Approximate values from a learned model for known or invented materials (not first-principles results)

Calculations on a Sb-on-Sn substitution (Sb_Sn) in HfAg2SnS5 (space group P1, No. 1) with ML-HSE06 (remark: further charges may be stable) yield a trap level Et − Ev (+/0) of 0.71 eV.